Surrogate-model predictions

{"formula": "tetragonal CuGaSe2(101) on zircon-type NbBO4(100)", "xc": "ML-predicted r²SCAN+rVV10", "work of separation [J/m²]": 0.37}
{"formula": "L12 NbRh3(100) on C15 HfMo2(111)", "xc": "ML-predicted r²SCAN+rVV10", "work of separation [J/m²]": 5.58}
{"formula": "cubic TiN(100) on tetragonal SrMoO4(001)", "xc": "ML-predicted r²SCAN+rVV10", "remark": "this method failed a lab check: work of separation", "work of separation [J/m²]": 0.73}
{"formula": "Fm-3m Ag(110) on Pm-3m HoMg(100)", "xc": "ML-predicted r²SCAN+rVV10", "work of separation [J/m²]": 2.4}
{"formula": "bcc V(100) on trigonal Co2AlSi2(01-11)", "xc": "ML-predicted r²SCAN+rVV10", "work of separation [J/m²]": 3.79}
{"formula": "R-3m HgIn(01-12) on R-3c NaNO3(10-11)", "xc": "ML-predicted r²SCAN+rVV10", "remark": "this method failed a lab check: work of separation", "work of separation [J/m²]": 0.31}
{"formula": "monoclinic BiVO4(11-1) on hexagonal BN(0001)", "xc": "ML-predicted r²SCAN+rVV10", "work of separation [J/m²]": 0.36}
{"formula": "hexagonal Pt2Si3(0001) on rhombohedral RbLaO2(0001)", "xc": "ML-predicted r²SCAN+rVV10", "remark": "this method failed a lab check: work of separation", "work of separation [J/m²]": 0.46}